Approximate values from a learned model for known or invented materials:

TlYGeCl6 [R-3m] by ML-r²SCAN+rVV10 => effective mass of electrons 1.48 m_0
Li3RbO2 [Ia-3, cubic], (111) surface by ML-r2SCAN => valence band maximum below the vacuum level 2.63 eV